P63/mmc Hf(0001) on Fddd RuAl2(101) was studied in ML-r2SCAN+rVV10 (remark: this method failed a lab check), where its work per unit area to separate the interface into two free surfaces equals 3.96 J m⁻². C12H13N3O (P-1) (at 300 K) was studied in ML-DFT (r2SCAN), where its isotopically pure lattice thermal conductivity equals 1.78 W/m·K. PdPt4Mn (C2/m) was studied in ML-DFT (PBEsol), where its incompressibility equals 244 GPa. Within ML-DFT (r2SCAN), a neutral vacancy on the thallium sublattice in tetragonal Tl₂SnSe₅ (I4/mcm, tetragonal) (Tl-rich) is found to have an energy of formation of 1.31 eV. RbAuCl2Br (I4/mmm) was studied in ML-r2SCAN+rVV10, where its hole effective mass equals 0.171 m₀. I4/mcm CuAl2(110) on Cmcm TiSi2(010) was studied in ML-r2SCAN+rVV10 (remark: this method failed a lab check), where its work per unit area to separate the interface into two free surfaces equals 2.82 J m⁻². As on Se's site in HgCd3Se4 (Pmn21) was studied in ML-r2SCAN+rVV10 with HSE06 band edges (remark: further charges may be stable), where its transition level ε(0/-) measured from the VBM equals 0.45 eV. Within ML-r2SCAN with HSE06's shift, a-Ga₁₁Te₂₇S₆₂ (at.%) (remark: a learned potential made the glass; this method failed a lab check) is found to have an estimated optical band gap (Tauc) of 0.96 eV. hexagonal Mg₃Cd₄S₇ (P6₃, hexagonal) was studied in ML-DFT (r2SCAN), where its estimated electronic band gap equals 2.51 eV. In₀.₉₃₇₅Ga₀.₀₆₂₅P/In₀.₈₇₅Ga₀.₁₂₅P, coherently strained to (001)-oriented InP was studied in ML-HSE06 with spin–orbit coupling (remark: this method failed a lab check), where its Ec(In₀.₈₇₅Ga₀.₁₂₅P) - Ec(In₀.₉₃₇₅Ga₀.₀₆₂₅P) equals 0.02 eV. In₀.₅Ga₀.₅As/In₀.₇₅Al₀.₂₅As₀.₄₃₇₅P₀.₅₆₂₅, coherently strained to (001)-oriented InP was studied in ML-HSE06 with spin–orbit coupling (remark: this method failed a lab check), where its Ec(In₀.₇₅Al₀.₂₅As₀.₄₃₇₅P₀.₅₆₂₅) - Ec(In₀.₅Ga₀.₅As) equals 0.42 eV. A dilute Mn solute in rhombohedral Sn (R3̄m, rhombohedral) was studied in ML-r2SCAN+rVV10, where its solution energy relative to the elemental solute equals 1.02 eV. a NiAs/SiGe (110) Schottky contact was studied in ML-DFT (r2SCAN), where its interface energy equals 0.73 J m⁻². The (010) surface of Co3Rh (Pnma) was studied in ML-RPBE, where its DFT-RPBE adsorption energy E_ads of N equals -0.20 eV. MgTe (101̄0) (P6₃mc) on top of Ca₂SnO₄ (101) (Pbam) was studied in ML-r2SCAN+rVV10 (remark: this method failed a lab check), where its work per unit area to separate the interface into two free surfaces equals 1.03 J m⁻². Within ML-r2SCAN+rVV10 with HSE06 band edges, indium on the copper site in monoclinic CuInSeS (Cc, monoclinic) (in the growth that favours it most) (remark: further charges may be stable) is found to have an energy of defect formation with the Fermi level at the gap centre of 0.54 eV.